Estimated by a model fitted to DFT

Compound; Space group; Case; Method; Result
4H-SiC; -; Te substituting for C directly beside Cr substituting for C; surrogate HSE06; energy lowering upon pairing, Cr_C(0) + Te_C(0) → Cr_C–Te_C(0) 0.57 eV
silicon; -; Sb occupying one Si site next to Ag at a site normally held by Si; estimated HSE06; binding energy at E_F = mid-gap 0.54 eV
Hf0.5Zr0.5O2 in hafnia's polar orthorhombic form, with Hf and Zr in alternate (001) planes; -; La replacing a Hf atom next to S substituting for O; ML-estimated HSE06; binding energy (positive if they attract) (Fermi level at mid-gap) 0.24 eV
zinc-blende InP; -; arsenic replacing an indium atom paired with silicon substituting for indium; ML-HSE06; binding energy with pair and constituents neutral 0.19 eV
monoclinic HfO2; P21/c; interstitial Li with interstitial F as its nearest neighbour; ML-estimated HSE06; binding energy (positive if they attract) (between neutral defects) 4.83 eV
MgO; Fm-3m; P substituting for O as a nearest neighbour of a single Ti atom replacing Mg; ML-estimated HSE06; binding energy of the complex formed via P_O(+3) + Ti_Mg(+2) → P_O–Ti_Mg(+5) -1.5 eV
θ-Al2O3; C2/m; As on Al's site next to Hf on Al's site; ML-HSE06; binding energy (positive if they attract) (Fermi level at mid-gap) 0.38 eV
zinc-blende GaSb; -; nearest-neighbour pair of the Sb vacancy and the P_Sb substitutional defect; ML-predicted HSE06; binding energy for P_Sb(0) + v_Sb(-1) → P_Sb–v_Sb(-1) 0.24 eV
wurtzite BeO; -; substitutional Mo on the Be site as a nearest neighbour of the C-on-Be substitution; surrogate HSE06; neutral binding energy 1.72 eV
wurtzite GaN; -; S substituting for N and a vacant N site on neighbouring sites; surrogate HSE06; binding energy (positive if they attract) (between neutral defects) 1.04 eV
alpha-quartz SiO2; P3221; As occupying one Si site next to Hf substituting for Si; ML-predicted HSE06; binding energy evaluated at mid-gap 0.26 eV
bixbyite In2O3; -; single Ca atom replacing In with one Al atom in place of a host In atom as its nearest neighbour; ML-estimated HSE06; binding energy of the -1 complex 0.06 eV
beta-Si3N4; P63/m; Al_Si-O_i complex; estimated HSE06; binding energy, neutral complex from neutral partners 0.73 eV
InGaZnO4; P2/m; Be on Ga's site next to interstitial O, an ordered alloy; surrogate HSE06; complex binding energy with E_F at the valence band's top 1.03 eV
rutile SnO2; -; Ta on Sn's site next to interstitial Na; ML-predicted HSE06; energy lowering upon pairing, Ta_Sn(+1) + Na_i(+1) → Ta_Sn–Na_i(+2) -0.28 eV
SiGe, ordered as zinc blende (the real alloy is random); -; S-on-Si substitution and H occupying one Ge site on neighbouring sites; surrogate HSE06; pair binding energy at total charge -1 1.23 eV
monoclinic ZrO2; -; F_O substitutional defect adjacent to Mn at an interstitial site; ML-estimated HSE06; binding energy evaluated at the conduction band's bottom 0.3 eV
fluorite CaF2; -; one O atom in an interstitial position in the first coordination shell of substitutional Si on the Ca site; ML-estimated HSE06; neutral-state association energy 7.21 eV
zinc-blende GaAs; F-43m; Ta_Ga substitution paired with Te in place of one As atom; ML-HSE06; binding energy when E_F lies at the conduction band's bottom 0.31 eV
rhombohedral LaAlO3; -; substitutional Sr on the La site as a nearest neighbour of Re substituting for Al; ML-predicted HSE06; binding energy with the Fermi level at the valence band's top 0.29 eV
wurtzite AlN; -; substitutional As on the Al site directly beside substitutional Sc on the Al site; ML-predicted HSE06; fixed-charge binding energy for As_Al(-2) + Sc_Al(0) → As_Al–Sc_Al(-2) 0.55 eV
monoclinic Ga2O3; -; Se substituting for O paired with Ti substituting for Ga; estimated HSE06; binding energy (Fermi level at mid-gap) -0.17 eV
tetragonal SrTiO3; -; Be_Ti-V_Sr pair; estimated HSE06; neutral binding energy 0.94 eV
germanium; -; C substituting for Ge next to a Te atom occupying a Ge site; ML-HSE06; binding energy, neutral complex from neutral partners 0.42 eV
CuAu-I ordered InGaAs2; P-4m2; Al_In-Nb_Ga complex, an ordered alloy; estimated HSE06; binding energy (positive if they attract) (between neutral defects) 0.02 eV
sinoite (Si2N2O); -; Al on Si's site next to interstitial Cl; estimated HSE06; binding energy (positive if they attract) (between neutral defects) 2.91 eV
zinc-blende ZnTe; -; nearest-neighbor pair of magnesium in place of one zinc atom and aluminum replacing a zinc atom; ML-estimated HSE06; binding energy evaluated at the valence band's top 0.07 eV
diamond; -; Li_i defect as a nearest neighbour of the Li interstitial; ML-estimated HSE06; binding energy (positive if they attract) (Li_i(0) + Li_i(+1) → Li_i–Li_i(+1)) 1.36 eV